At the ML-r2SCAN+rVV10 with HSE06 band edges level, the NbRuSb(100) [F-43m]/CuInS₂(110) [I-42d] interface shows a valence band offset of NbRuSb with respect to CuInS₂ of 0.23 eV.

According to ML-r2SCAN+rVV10 with HSE06 band edges, Fd-3m MgRh2O4(110) on P63/mmc BaAgP(10-10) has a valence band offset of MgRh₂O₄ with respect to BaAgP of -1.62 eV.